Calculated results with some random noise added

baddeleyite-type hafnium(IV) oxide, S–W defect pair (S_O–W_Hf) / approximate HSE (remark: some electrons of S_O–W_Hf(-4) may be the host's own; some electrons of W_Hf(-3) may be the host's own; a level of S_O–W_Hf may be missing) / association energy for (S_O-W_Hf)′′′′ formed from S_O′ + W_Hf′′′ (positive if bound) 1.29 eV